Machine-learning estimates, not calculations

HfO2 in Pca21, Pd migration by the interstitial mechanism, polar orthorhombic, charge 0 by ML-HSE06 => migration barrier 1.2 eV